ML-r2SCAN+rVV10 gives MgCdS2 in P-62m a lattice vibrational free energy at 100 K of 34 meV/atom.